Approximate values from a learned model for possibly hypothetical materials (not simulated directly)

ML-r²SCAN+rVV10 run on Sn2Al2Te5 in P-3m1, trigonal finished: zero point energy = 23.4 meV/atom
ML-r2SCAN run on MgIn2Co2Ni2Ir2 in P-42m, tetragonal finished: interband ε2 (3 eV) = 11.3
ML-r2SCAN run on Sc2Ti2Rh3 in R-3m finished: reflectance (633 nm) = 52.7 %
ML-r²SCAN+rVV10 with HSE06 band edges run on orthorhombic Ta3I7(110)/monoclinic ZrS3(001) finished: conduction offset (film less substrate) = 0.50 eV
ML-r²SCAN+U+rVV10 shifted to the HSE06 gap run on Mn5GeO12 in C2/m, monoclinic finished: direct absorption at 589 nm = 0.0 per μm
ML-r2SCAN run on BaCa26(F2)27 in I4/mmm, tetragonal finished: volume = 13.4 Å³ per atom
ML-r2SCAN run on Y2Ga6Ag3 in P-62m, hexagonal finished: interband ε2 (1.25 eV) = 29.1
ML-r²SCAN+rVV10 run on TlSn2Cl5 in P2_1/c, monoclinic finished: highest phonon frequency = 253 cm-1
ML-r2SCAN run on Mg9Zr8Al3Ga4 in P-3m1, trigonal finished: reflectance (633 nm) = 57.4 %
ML-r2SCAN run on HfNbMn4 in P63mc finished: reflectance (450 nm) = 52.8 %
ML-r²SCAN+rVV10 run on C12H7LaRu2O7 in Cc, monoclinic finished: estimated least direct gap slope with log volume = -0.17 eV
ML-r2SCAN run on Ba2GeB2O7 in P-42_1m, tetragonal finished: size of hydrostatic d = 0.00 pC/N